At the ML-r²SCAN level, Ta7Te12 (C2/m) shows an incompressibility of 39 GPa.
According to ML-HSE06 + spin-orbit coupling, the gallium arsenide/GaAs1−xSbx (x = 0.4375) heterojunction, strained to GaAs0.875Sb0.125 (001) (remark: this method failed a lab check) has a conduction band offset ΔE_c (positive if lower in GaAs) of 0.2 eV.
At the ML-r2SCAN+rVV10 on a learned potential's paths level, In diffusing interstitially in monoclinic Al3In3Tc2As14 (C2/c, monoclinic) (ion charge: 2, path: the easiest) shows a diffusion energy barrier of 0.7 eV.
At the ML-r2SCAN+rVV10 level, TiN(001) on Hf-ended SrHfO3(101) (orthorhombic perovskite structure) (remark: this method failed a lab check) shows a work of separation W_sep of 2.3 J m-2.
At the ML-HSE level, amorphous Si0.94Ta0.06O1.685N0.23 (remark: a learned potential made the glass) shows an estimated band gap including tail states of 4.3 eV.
According to ML-RPBE, a (0 0 1)-oriented surface of tetragonal CaSc4N5 (I4/m, tetragonal) has a DFT (RPBE) adsorption energy for O* of 0.6 eV.
At the ML-r2SCAN+rVV10 level, the (001) surface of CdBe4Te5 (P21) (from the bulk band edges) shows an ionization energy of 5.3 eV.
According to ML-r2SCAN+rVV10 with HSE06 band edges, 1L platinum ditelluride on a rhodium ditelluride electrode (remark: this method failed a lab check) has a Schottky barrier height for electrons of 0.7 eV.
According to ML-r²SCAN, amorphous Si70Ta30 oxynitride with 28% N (remark: a learned potential made the glass) has an estimated band gap including tail states of 2.5 eV.
At the ML-HSE level, a C atom occupying a N lattice site (C_N) in sodalite-type Mg4P6N12S (remark: further charges may be stable) shows an acceptor ionization energy (-/0) of 2.6 eV.
According to ML-HSE, a (1 0 2)-oriented surface of orthorhombic ScInN2 (Pmc21, orthorhombic) (from the bulk band edges) has an ionization energy of 5.2 eV.
At the ML-r²SCAN level, a (1 0 1)-oriented surface of tetragonal La3Zn2 (P4/mbm, tetragonal) shows an E_surf of 0.9 J m-2.
According to ML-r2SCANh, cubic Zn8Se7S (F-43m, cubic) (remark: without LO-TO splitting) has a maximum zone-center phonon frequency (no LO-TO splitting) of 279 cm^-1.
According to ML-r2SCAN with HSE06 band edges, a Ga-site vacancy (V_Ga) in tetragonal CuGa2AsSe2 (I-4m2, tetragonal) (in the growth that favours it most) (remark: further charges may be stable) has a defect formation energy at mid-gap of 2.3 eV.
At the ML-r2SCAN with HSE06's shift level, amorphous Sb31Se56Te9S4 (remark: a learned potential made the glass; this method failed a lab check) shows an estimated band gap energy by the Tauc method of 1.1 eV.
At the ML-r²SCAN level, a (0001)-oriented surface of rhombohedral TlOF (R-3m, rhombohedral) shows an ionization energy of 8.2 eV.